Output of a DFT surrogate for real and hypothetical materials (not calculations).

Ba5Th2TiO11 (Pnma)
functional: ML-r²SCANh
static εr: 26.6